cubic Y2CoAl6 (Fm-3m, No. 225) by ML-r²SCAN → free-carrier plasma frequency 3.63 eV
rhombohedral PtIrB (R-3m, No. 166) by ML-r²SCAN → free-carrier plasma frequency 6.70 eV
SbMg2 (Fd-3m) by ML-r²SCAN → free-carrier plasma frequency 3.84 eV
orthorhombic Sr5Pt2In (Immm, No. 71) by ML-r²SCAN → free-carrier plasma frequency 2.40 eV
ZrRhRu2 (P4/mmm) by ML-r²SCAN → free-carrier plasma frequency 6.64 eV
CrP4 (C2/c) by ML-r²SCAN → free-carrier plasma frequency 1.78 eV
Os3Pt2Ga4 (C2/m) by ML-r²SCAN → free-carrier plasma frequency 3.75 eV
Sr4PBr3 (Cmmm) by ML-r2SCAN+rVV10 → free-carrier plasma frequency 3.08 eV
cubic V2CrRh5 (P-43m, No. 215) by ML-r²SCAN → free-carrier plasma frequency 3.59 eV
Ca3Ni7B2 (R-3m) by ML-r²SCAN → free-carrier plasma frequency 2.26 eV
La42Ho3Mn3Ga16SiN7 (P4/nmm) by ML-r²SCAN → free-carrier plasma frequency 1.53 eV
hexagonal Gd3Au7Sn3 (P6_3/m, No. 176) by ML-r²SCAN → free-carrier plasma frequency 2.95 eV
NbMo3O11 (P21/c) by ML-r2SCAN+rVV10 → free-carrier plasma frequency 2.11 eV
VPt6Sb (P4/mmm) by ML-r²SCAN → free-carrier plasma frequency 2.97 eV
Sn6Ga5Al (Cmmm) by ML-r²SCAN → free-carrier plasma frequency 9.02 eV
tetragonal AgCuHgGeSe4 (I-4, No. 82) by ML-r2SCAN+rVV10 → free-carrier plasma frequency 0.45 eV
monoclinic Ca4ScP (P2/m, No. 10) by ML-r2SCAN+rVV10 → free-carrier plasma frequency 2.13 eV
La3Mg3In8 (Immm) by ML-r²SCAN → free-carrier plasma frequency 3.04 eV
orthorhombic Sc6MnRu5 (Immm, No. 71) by ML-r²SCAN → free-carrier plasma frequency 4.20 eV
tetragonal Mg3NbPt12 (P4/mmm, No. 123) by ML-r²SCAN → free-carrier plasma frequency 4.13 eV
trigonal BaCa3Pd8 (P3m1, No. 156) by ML-r²SCAN → free-carrier plasma frequency 2.60 eV
Mn4Co4Ni (P-3m1) by ML-r²SCAN → free-carrier plasma frequency 4.05 eV
tetragonal Ca2CuIO6 (I4/m, No. 87) by ML-r²SCAN → free-carrier plasma frequency 1.08 eV
Mg2Zn6MoIr2Au (Fm-3m) by ML-r²SCAN → free-carrier plasma frequency 3.48 eV